Formula; Space group; Theory; Refractive index at 589 nm
orthorhombic SrLaCuTeS2; Cmcm, orthorhombic; ML-r2SCAN+rVV10 shifted to the HSE06 gap; 2.71